Output of a DFT surrogate.

Calculations on Y2CuPt3 (P1) with ML-r²SCAN yield an energy of the lowest non-ferromagnetic order relative to the ferromagnetic state of 1 meV per magnetic atom.